Task: estimate the ML-r2SCAN result for a neutral Hg vacancy in HgTa2O6 (P-31m) (Hg-rich).
Answer: formation energy before geometry optimization 4.9 eV